## Fm-3m LaBi(100)/P-43m Cu<sub>3</sub>VSe<sub>4</sub>(100) interface
ML-r2SCAN+rVV10 with HSE06 band edges results
remark: this method failed a lab check
electron barrier: 0.46 eV

## P6<sub>3</sub>mc Ru<sub>7</sub>B<sub>3</sub>(11-20)/P6<sub>3</sub>mc InN(11-20) interface
ML-r2SCAN+rVV10 with HSE06 band edges results
remark: this method failed a lab check
electron barrier: -0.75 eV

## Fm-3m Rh(111)/P4<sub>2</sub>/mnm SnO<sub>2</sub>(101) interface, lattice match 2
ML-r2SCAN+rVV10 with HSE06 band edges results
remark: this method failed a lab check
electron barrier: 0.40 eV

## I4/mcm Mo<sub>2</sub>B(001)/P6<sub>3</sub>mc AlN(10-10) interface
ML-r2SCAN+rVV10 with HSE06 band edges results
remark: this method failed a lab check
electron barrier: 2.58 eV

## Pm-3m Ni<sub>3</sub>Si(100)/Fm-3m Rb<sub>2</sub>Te(111) interface
ML-r2SCAN+rVV10 with HSE06 band edges results
remark: this method failed a lab check
electron barrier: 0.10 eV

## P6<sub>3</sub>/mmc WB<sub>2</sub>(10-12)/P6<sub>3</sub>/mmc YCuO<sub>2</sub>(11-20) interface
ML-r2SCAN+rVV10 with HSE06 band edges results
remark: this method failed a lab check
electron barrier: 2.06 eV

## P6/mmm MgB2(0001) on I41/amd YPO4(110)
ML-r2SCAN+rVV10 with HSE06 band edges results
remark: this method failed a lab check
electron barrier: 2.76 eV

## Pm-3m LaCd(110) on I4/mmm BaO2(001)
ML-r2SCAN+rVV10 with HSE06 band edges results
remark: this method failed a lab check
electron barrier: 0.77 eV

## I41md NbP(103) on Fm-3m RbF(100), fit 2
ML-r2SCAN+rVV10 with HSE06 band edges results
remark: this method failed a lab check
electron barrier: 3.16 eV

## I4/mmm TiAl3(001) on P42/nmc HfO2(101)
ML-r2SCAN+rVV10 with HSE06 band edges results
remark: this method failed a lab check
electron barrier: 1.81 eV

## P6<sub>4</sub>22 TaSi<sub>2</sub>(10-11)/Cm B<sub>4</sub>C(010) interface
ML-r2SCAN+rVV10 with HSE06 band edges results
remark: this method failed a lab check
electron barrier: 2.12 eV

## P6/mmm MgB<sub>2</sub>(0001)/R-3m NaErS<sub>2</sub>(0001) interface
ML-r2SCAN+rVV10 with HSE06 band edges results
remark: this method failed a lab check; 4f levels left out
electron barrier: 2.77 eV

## Fm-3m HoTe(100)/Ibam SiSe<sub>2</sub>(100) interface
ML-r2SCAN+rVV10 with HSE06 band edges results
remark: this method failed a lab check; 4f levels left out
electron barrier: 0.23 eV

## P-3m1 Sb<sub>2</sub>Te(0001)/Cmce LaOS(111) interface
ML-r2SCAN+rVV10 with HSE06 band edges results
remark: this method failed a lab check
electron barrier: 2.08 eV

## P4/mmm TiAl(101) on Fm-3m BaF2(111)
ML-r2SCAN+rVV10 with HSE06 band edges results
remark: this method failed a lab check
electron barrier: 2.04 eV

## Pm-3m ScPt<sub>3</sub>(100)/P6<sub>3</sub>mc AlN(10-10) interface, lattice match 2
ML-r2SCAN+rVV10 with HSE06 band edges results
remark: this method failed a lab check
electron barrier: 3.24 eV

## P6/mmm YGa2(0001) on Fm-3m SrS(100)
ML-r2SCAN+rVV10 with HSE06 band edges results
remark: this method failed a lab check
electron barrier: 0.23 eV

## Im-3m V(111) on Fm-3m CeO2(111)
ML-r2SCAN+rVV10 with HSE06 band edges results
remark: this method failed a lab check
electron barrier: 0.75 eV

## P-3m1 HfTe<sub>2</sub>(0001)/I4mm Pb<sub>2</sub>ZrTiO<sub>6</sub>(110) [perovskite (100)] interface
ML-r2SCAN+rVV10 with HSE06 band edges results
remark: this method failed a lab check
electron barrier: 2.62 eV

## Im-3m Cs(100)/P6<sub>3</sub>mc InN(10-10) interface
ML-r2SCAN+rVV10 with HSE06 band edges results
remark: this method failed a lab check
electron barrier: -0.79 eV

## Cmcm ScSi(001) on R-3m RbYS2(10-14)
ML-r2SCAN+rVV10 with HSE06 band edges results
remark: this method failed a lab check
electron barrier: 0.62 eV

## P2<sub>1</sub>/m Pt<sub>6</sub>Si<sub>5</sub>(001)/P3<sub>1</sub>21 Te(10-10) interface
ML-r2SCAN+rVV10 with HSE06 band edges results
remark: this method failed a lab check
electron barrier: 0.32 eV

## Pnma PtGe(011)/P-3m1 La<sub>2</sub>O<sub>3</sub>(01-11) interface
ML-r2SCAN+rVV10 with HSE06 band edges results
remark: this method failed a lab check
electron barrier: 2.30 eV

## Fm-3m Rh(100)/R-3m KTbS<sub>2</sub>(10-14) interface, lattice match 3
ML-r2SCAN+rVV10 with HSE06 band edges results
remark: this method failed a lab check; 4f levels left out
electron barrier: 0.90 eV

## P-6m2 TaN(10-10)/C2/m SrBi<sub>2</sub>O<sub>4</sub>(100) interface
ML-r2SCAN+rVV10 with HSE06 band edges results
remark: this method failed a lab check
electron barrier: 1.70 eV

## Pm-3m FeNi3(100) on I-42m Cu2CdGeSe4(001)
ML-r2SCAN+rVV10 with HSE06 band edges results
remark: this method failed a lab check
electron barrier: 0.32 eV

## R-3m HgIn(01-12)/C2/c Nb<sub>2</sub>O<sub>5</sub>(111) interface
ML-r2SCAN+rVV10 with HSE06 band edges results
remark: this method failed a lab check
electron barrier: 0.34 eV

## Fd-3m LuRh2(111) on F-43m BP(100)
ML-r2SCAN+rVV10 with HSE06 band edges results
remark: this method failed a lab check
electron barrier: 1.13 eV

## Fm-3m Co<sub>2</sub>FeAl(110)/P6<sub>3</sub>/mmc WS<sub>2</sub>(0001) interface
ML-r2SCAN+rVV10 with HSE06 band edges results
remark: this method failed a lab check
electron barrier: 0.67 eV

## Im-3m Nb(100) on R-3m KYS2(10-14)
ML-r2SCAN+rVV10 with HSE06 band edges results
remark: this method failed a lab check
electron barrier: 0.42 eV

## P-6m2 ZrTe(10-11)/P4<sub>2</sub>/nmc ZrO<sub>2</sub>(100) interface, lattice match 2
ML-r2SCAN+rVV10 with HSE06 band edges results
remark: this method failed a lab check
electron barrier: 0.89 eV

## Pm-3m SrHg(100)/Pnnm RuP<sub>2</sub>(001) interface
ML-r2SCAN+rVV10 with HSE06 band edges results
remark: this method failed a lab check
electron barrier: 0.54 eV